| Crystal | Space group | Case | Method | Result |
|---|---|---|---|---|
| monoclinic B4BrH6N3Zn | P21/c | - | ML-r²SCAN+rVV10 | hole density of states mass 6.3 m_e |
| monoclinic Al5Ca2F27HgTl2 | C2/m | at 300 K | ML-r2SCAN | median speed (heat carriers) 2.01 km/s |
| tetragonal AuBrCl2Cs4 | I4/mmm | - | ML-r²SCAN with spin–orbit coupling | valence spin splitting coefficient α 0.0000 eV Å |
| monoclinic O2Sr | C2/c | at 300 K | ML-r2SCAN | median free path (heat carriers) 15.9 nm |
| orthorhombic GeSc5Ti6 | Immm | - | ML-r2SCAN | elastic constant (C12) 53 GPa |
| rhombohedral Ba3F24Re4Sr | R-3 | - | ML-r²SCAN+U shifted to the HSE06 gap | refractive index at 589 nm (across c) 1.60 |
| orthorhombic Al2RhSr | Cmcm | - | ML-r2SCAN | volume 22.1 Å³ per atom |
| orthorhombic CaMgOS | Pca21 | - | ML-r²SCAN shifted to the HSE06 gap | onset of direct absorption at 10 per μm 5.17 eV |
| orthorhombic Cu4La3Sb4 | Ibam | - | ML-r²SCAN+rVV10 | states at Fermi level with spin-orbit coupling 0.327 per eV per atom |
| MgPd2Bi | P-4 | - | ML-r²SCAN+rVV10 | density 9.9 g/cm³ |
| orthorhombic As2OsS4Si | Fmm2 | - | ML-r2SCAN | Poisson ratio 0.252 |
| tetragonal Br2F8Zn | I-4 | - | ML-r2SCAN | hole density of states mass 17.4 m_e |
| orthorhombic Ba2Ge4Ir2La3 | Immm | - | ML-r2SCAN | interband ε2 (1.25 eV) 19.1 |
| β-GeO8P2Sr | - | - | ML-r2SCAN | minimum lattice thermal conductivity 1.49 W/(m K) |
| TmRh3Ga2 | P6/mmm | - | ML-r2SCAN | resistivity times mean free path 13.0 ×10⁻¹⁶ Ω m² |
| monoclinic CCoCrRhSi | P2/c | - | ML-PBEsol | lead of parallel spins over the best other order -7 meV per magnetic atom |